Surrogate-model predictions for materials that may not exist (not simulated directly)

ML-r2SCAN+rVV10 run on Sn5Zn12Si7N24 (#1) finished: bulk modulus = 188 GPa
ML-r2SCAN+rVV10 run on GdAg3F6 (P-4m2) finished: bulk modulus = 73 GPa
ML-r2SCAN+rVV10 run on Cd2SbP3 (C2) finished: bulk modulus = 58 GPa
ML-r2SCAN run on Hf5Zn4Ir6Au5 (Cm) finished: bulk modulus = 186 GPa
ML-r2SCAN+rVV10 run on VRbCsS3 (#12) finished: bulk modulus = 21.0 GPa
ML-r2SCAN run on InZn3Al2 (#164) finished: bulk modulus = 72 GPa
ML-r2SCAN run on Sc15CrP64 (#5) finished: bulk modulus = 75 GPa
ML-r2SCAN run on Zr4C2SbS (P-6m2) finished: bulk modulus = 155 GPa